# ML estimates for real and hypothetical materials

LiGe [P212121] was studied in ML-r2SCAN+rVV10, where its predicted ∂Eg/∂(ln V) equals 1.25 eV. GaMgKP2O8 [Cmcm, #63] was studied in ML-r2SCAN, where its predicted ∂Eg/∂(ln V) equals -4.12 eV.